Calculated results with some random noise added

m-hafnia, W-Sr pair (WHf–SrHf) | approximate HSE06 | binding energy of the complex (positive = bound) for Sr(Hf)^2- + W(Hf)^0 ⇌ (Sr(Hf)–W(Hf))^2-: 0.41 eV
sapphire (aluminum oxide), Si-Ga pair (SiAl–GaAl) | approximate HSE06 | binding energy of the complex (positive = bound) for Ga(Al)^0 + Si(Al)^- ⇌ (Ga(Al)–Si(Al))^-: 0.33 eV
wurtzite gallium(III) nitride, vacancy-S pair (VGa–SN) | approximate HSE06 (remark: S_N–v_Ga can rearrange into a lower defect) | binding energy of the complex (positive = bound) for E_F at midgap: 2.49 eV
diamond cubic silicon [Fd-3m], F-Te pair (F(i)–Te(Si)) | approximate HSE06 | binding energy of the complex (positive = bound) for Te(Si)^2+ + F(i)^- ⇌ (Te(Si)–F(i))^+: 1.01 eV